Predictions of a model fitted to DFT for real and hypothetical materials:

Within ML-r²SCAN, Sc2WN4 [Pnma] is found to have a high-frequency dielectric constant ε_∞ (r2SCAN) of 7.2.
Within ML-r2SCAN+U and HSE06, Na₂Mg₄Hg₃O₈ [C222₁] is found to have a high-frequency dielectric constant ε_∞ of 3.6.
Within ML-r²SCAN, K₃SiO₃(NH₂) [C2/m] is found to have a high-frequency dielectric constant ε_∞ of 2.5.
Within ML-HSE, ZnCaMgF₆ [P3̄1c] is found to have a high-frequency dielectric constant ε_∞ of 2.0.
Within ML-HSE, Li₄Ni₅Mo₆O₂₂ [I4̄m2] is found to have a high-frequency dielectric constant ε_∞ of 4.7.
Within ML-r2SCAN+U and HSE06, Ba₂Ca₄Ta₃Ga₃O₁₈ [P1] is found to have a high-frequency dielectric constant ε_∞ of 4.0.
LiMgAlSe₃ [P1̄] was studied in ML-r2SCAN and r2SCAN+rVV10, where its high-frequency dielectric constant ε_∞ equals 4.5.
Cs2TlMo3F12 [P4mm] was studied in ML-HSE, where its high-frequency dielectric constant ε_∞ equals 2.5.
Within ML-HSE06, on the structure from r2SCAN+U, PKU-5 (Al4B6O15) is found to have a high-frequency dielectric constant ε_∞ of 2.5.
Within ML-r²SCAN, AgMoO₂(PO₄) [P2₁/c] is found to have a high-frequency dielectric constant ε_∞ of 4.1.
Ba₃Nb₂O₈ [R3̄m] was studied in ML-r²SCAN, where its high-frequency dielectric constant ε_∞ equals 3.5.
WSiSe₃ [R3̄] was studied in ML-HSE, where its high-frequency dielectric constant ε_∞ equals 10.